Yb-Fe compound Yb8Fe11 in Imm2
functional: ML-DFT-r2SCAN
formation energy: 0.1 eV/atom

silver gold silicide (Ag2Au5Si) in P4/mmm
functional: ML-DFT-r2SCAN
formation energy: 0.0 eV/atom

Ca-Mg-Bi compound CaMgBi in P4/nmm
functional: ML-r2SCAN+rVV10
formation energy: -0.7 eV/atom

Co4Te3Au2S12 in Cmmm
functional: ML-r2SCAN+rVV10
formation energy: -0.2 eV/atom

MgZnCl4 in I41cd
functional: ML-DFT-r2SCAN
formation energy: -1.7 eV/atom

Ba2Sr6CaU3O18 in P-1
functional: ML-DFT-r2SCAN
formation energy: -3.3 eV/atom

Nb3ZrNS in P-3m1
functional: ML-DFT-r2SCAN
formation energy: -1.0 eV/atom

FeBSe3 in Pmm2
functional: ML-r2SCAN+rVV10
formation energy: -0.2 eV/atom

K2MgHF3 in Immm
functional: ML-r2SCAN+U+rVV10
formation energy: -2.7 eV/atom

In2LaP3O12 in Pc
functional: ML-DFT-r2SCAN
formation energy: -2.6 eV/atom

Zr-Ni-Al compound Zr2Ni2Al in Cmmm
functional: ML-DFT-r2SCAN
formation energy: -0.5 eV/atom

Ba-Sr-Ti-Sn compound Ba5Sr5Ti10Sn2 in P-6m2
functional: ML-DFT-r2SCAN
formation energy: 0.0 eV/atom